Q: What does ML-RPBE give for the Sc4N3F2(001) surface [C2/m]?
A: The ΔE_O (RPBE) is -1.0 eV.